Estimates, from a fitted model

For each compound: ML-estimated bandgap [eV]; ML-estimated melting temperature T_m [K]
GeAs2S6: 2.45 685
Ca11Ge2As10 (P4_2/mnm, no. 136): 1.15 1693
Ba5(InSe4)2: 2.33 1481
CoBiS3 (C2/c, no. 15): 0.77 1063
Tm2Ti2S2O5: 1.80 1936
P0.85As0.15H6CN3F6: 6.76 332
RbBaF3 (Pm-3m): 9.86 1287
Cu2ZnSn0.63Si0.37S4: 1.85 1293